# A fitted model's guesses for possibly hypothetical materials (not simulated directly)

ML-HSE06 + SOC run on Hg0.5Mg0.5Se/MgS (substrate: GaSb(110)) (remark: this method failed a lab check) finished: conduction band offset E_c(MgS) − E_c(Hg0.5Mg0.5Se) = 1.24 eV
ML-HSE06 + SOC run on Cd0.125Mg0.875S/AlP (substrate: Si0.5Ge0.5(001)) (remark: this method failed a lab check) finished: conduction band offset E_c(AlP) − E_c(Cd0.125Mg0.875S) = -0.44 eV
ML-HSE06 + SOC run on CdSe/Zn0.3125Cd0.6875Se (substrate: InP(001)) (remark: this method failed a lab check) finished: conduction band offset E_c(Zn0.3125Cd0.6875Se) − E_c(CdSe) = 0.20 eV
ML-HSE06 + SOC run on In0.0625Al0.875Ga0.0625P/In0.125Ga0.875P (substrate: GaAs(110)) (remark: this method failed a lab check) finished: conduction band offset E_c(In0.125Ga0.875P) − E_c(In0.0625Al0.875Ga0.0625P) = 0.26 eV
ML-HSE06 + SOC run on In0.3125Al0.6875As0.5Sb0.5/AlAs (substrate: GaP(110)) (remark: this method failed a lab check) finished: conduction band offset E_c(AlAs) − E_c(In0.3125Al0.6875As0.5Sb0.5) = 0.23 eV
ML-HSE06 + SOC run on GaAs0.5625Sb0.4375/InP on GaAs(001) (remark: this method failed a lab check) finished: conduction band offset E_c(InP) − E_c(GaAs0.5625Sb0.4375) = -0.29 eV
ML-HSE06 + SOC run on Zn0.625Cd0.375Te/Al0.9375Ga0.0625As0.25Sb0.75 (substrate: GaSb(001)) (remark: this method failed a lab check) finished: conduction band offset E_c(Al0.9375Ga0.0625As0.25Sb0.75) − E_c(Zn0.625Cd0.375Te) = 0.03 eV
ML-HSE06 + SOC run on CdS/Al0.625Ga0.375As (substrate: InP(001)) (remark: this method failed a lab check) finished: conduction band offset E_c(Al0.625Ga0.375As) − E_c(CdS) = 0.82 eV
ML-HSE06 + SOC run on GaAs0.3125P0.6875/Al0.0625Ga0.9375As0.9375P0.0625 (substrate: Ge(110)) (remark: this method failed a lab check) finished: conduction band offset E_c(Al0.0625Ga0.9375As0.9375P0.0625) − E_c(GaAs0.3125P0.6875) = -0.12 eV
ML-HSE06 + SOC run on Al0.8125Ga0.1875Sb/InAs0.8125Sb0.1875 (substrate: InP(001)) (remark: this method failed a lab check) finished: conduction band offset E_c(InAs0.8125Sb0.1875) − E_c(Al0.8125Ga0.1875Sb) = -1.01 eV
ML-HSE06 + SOC run on Zn0.5625Cd0.4375Se/In0.5625Ga0.4375As (substrate: Zn0.375Cd0.625Se(001)) (remark: this method failed a lab check) finished: conduction band offset E_c(In0.5625Ga0.4375As) − E_c(Zn0.5625Cd0.4375Se) = -0.34 eV
ML-HSE06 + SOC run on AlSb/In0.375Al0.625As (substrate: InAs(001)) (remark: this method failed a lab check) finished: conduction band offset E_c(In0.375Al0.625As) − E_c(AlSb) = -0.61 eV
ML-HSE06 + SOC run on Ge0.96875Sn0.03125/Si0.5625Ge0.4375 (substrate: GaAs(001)) (remark: this method failed a lab check) finished: conduction band offset E_c(Si0.5625Ge0.4375) − E_c(Ge0.96875Sn0.03125) = -0.29 eV
ML-HSE06 + SOC run on GaAs0.5625P0.4375/Ge0.90625Sn0.09375 (substrate: Si(001)) (remark: this method failed a lab check) finished: conduction band offset E_c(Ge0.90625Sn0.09375) − E_c(GaAs0.5625P0.4375) = -0.24 eV
ML-HSE06 + SOC run on Zn0.8125Cd0.1875S0.1875Se0.8125/In0.0625Al0.5Ga0.4375As (substrate: GaAs(001)) (remark: this method failed a lab check) finished: conduction band offset E_c(In0.0625Al0.5Ga0.4375As) − E_c(Zn0.8125Cd0.1875S0.1875Se0.8125) = 0.50 eV
ML-HSE06 + SOC run on In0.5625Ga0.4375As/In0.6875Al0.3125As (substrate: InAs0.25P0.75(001)) (remark: this method failed a lab check) finished: conduction band offset E_c(In0.6875Al0.3125As) − E_c(In0.5625Ga0.4375As) = 0.30 eV
ML-HSE06 + SOC run on GaP0.4375Sb0.5625/In0.4375Al0.5625As0.875Sb0.125 (substrate: InP(001)) (remark: this method failed a lab check) finished: conduction band offset E_c(In0.4375Al0.5625As0.875Sb0.125) − E_c(GaP0.4375Sb0.5625) = -0.16 eV
ML-HSE06 + SOC run on GaAs0.3125P0.6875/In0.375Al0.625As0.125P0.875 (substrate: In0.25Ga0.75As(001)) (remark: this method failed a lab check) finished: conduction band offset E_c(In0.375Al0.625As0.125P0.875) − E_c(GaAs0.3125P0.6875) = 0.01 eV
ML-HSE06 + SOC run on In0.25Ga0.75Sb/AlAs0.25Sb0.75 on InP(001) (remark: this method failed a lab check) finished: conduction band offset E_c(AlAs0.25Sb0.75) − E_c(In0.25Ga0.75Sb) = 0.12 eV
ML-HSE06 + SOC run on Si0.3125Ge0.6875/Si0.375Ge0.625 on Ge(001) (remark: this method failed a lab check) finished: conduction band offset E_c(Si0.375Ge0.625) − E_c(Si0.3125Ge0.6875) = -0.07 eV
ML-HSE06 + SOC run on In0.5Ga0.5As/Al0.625Ga0.375As0.25Sb0.75 (substrate: InP(001)) (remark: this method failed a lab check) finished: conduction band offset E_c(Al0.625Ga0.375As0.25Sb0.75) − E_c(In0.5Ga0.5As) = 0.96 eV
ML-HSE06 + SOC run on AlAs0.5625Sb0.4375/In0.25Al0.75P (substrate: GaAs(001)) (remark: this method failed a lab check) finished: conduction band offset E_c(In0.25Al0.75P) − E_c(AlAs0.5625Sb0.4375) = -0.14 eV
ML-HSE06 + SOC run on In0.625Al0.25Ga0.125P/MgS (substrate: GaP(001)) (remark: this method failed a lab check) finished: conduction band offset E_c(MgS) − E_c(In0.625Al0.25Ga0.125P) = 0.30 eV
ML-HSE06 + SOC run on In0.5Ga0.5As/In0.0625Ga0.9375As (substrate: GaAs(001)) (remark: this method failed a lab check) finished: conduction band offset E_c(In0.0625Ga0.9375As) − E_c(In0.5Ga0.5As) = 0.27 eV